Formula & Symmetry & Method & Energy of formation [eV per atom] \\
\hline
Ga1 Ge2 Ir8 & R-3m & ML-r2SCAN & -0.07 \\